Inset: LiY0.74Lu0.26F4; ML-estimated room-temperature thermal conductivity = 6.1 W m⁻¹ K⁻¹. Inset: La2.07Ho0.93NbO7; ML-estimated Young's modulus = 160 GPa. Inset: Bi0.98Y0.02AlO3; ML-estimated fundamental band gap = 3.0 eV. Inset: ErSr4B3O10; ML-estimated room-temperature thermal conductivity = 1.9 W m⁻¹ K⁻¹. Inset: Eu0.6Ca1.4Si5Os3; ML-estimated Debye temperature Θ_D = 341 K. Inset: K2BaGeSe4; ML-estimated fundamental band gap = 2.6 eV. Inset: Ga0.0475Ge0.9025Se; ML-estimated transverse acoustic velocity = 1.96 km/sec. Inset: Ag0.91Au0.09 (No. 225); ML-estimated elastic stiffness constant C12 = 94 GPa. Inset: Sb2PdO4; ML-estimated volume per atom V₀ = 15.99 Å³. Inset: Mg3Ni2B; ML-estimated elastic stiffness constant C12 = 60 GPa. Inset: NdNi4As2; ML-estimated Debye temperature Θ_D = 360 K. Inset: CoNi0.2CrRu0.8 (space group No. 225); ML-estimated elastic constant C11 = 335 GPa.